Estimates for ideal, clean interfaces

Crystal; Functional; Remark; Work of separation [J/m²]
monoclinic LaVO4(011) with a tetragonal CuInS2(101) overlayer; surrogate r2SCAN+rVV10; -; 0.64
tetragonal NdSF(001) with a hexagonal VB2(10-12) overlayer; surrogate r2SCAN+rVV10; this method failed a lab check: work of separation; 1.81
cubic Ti2C(100) with a cubic YSe(100) overlayer; surrogate r2SCAN+rVV10; -; 1.59
cubic TiRu(110) with an orthorhombic Pd3B(001) overlayer; surrogate r2SCAN+rVV10; -; 4.18